Machine-learning estimates for real and hypothetical materials (not first-principles results).

Calculations on Zr<sub>2</sub>Ti<sub>3</sub>Ir [P6<sub>3</sub>/mmc, no. 194] with ML-DFT (r2SCAN) yield a bulk modulus of 135 GPa.